K2NiF4-type Sr2TiO4 (001)/Co (0001) interface by ML-r2SCAN+rVV10 with HSE06 band edges => n-type Schottky barrier 0.50 eV
monoclinic tungsten trioxide-type WO3 (010)/Al3Sc (111) interface by ML-r2SCAN+rVV10 with HSE06 band edges => n-type Schottky barrier -0.14 eV
Nb(110) on Y2SiO5(−111) (X2 oxyorthosilicate structure) by ML-r2SCAN+rVV10 with HSE06 band edges => n-type Schottky barrier 2.20 eV
BaO-terminated cubic perovskite-type BaTiO3 (001)/Mo (110) interface by ML-r2SCAN+rVV10 with HSE06 band edges => n-type Schottky barrier 0.58 eV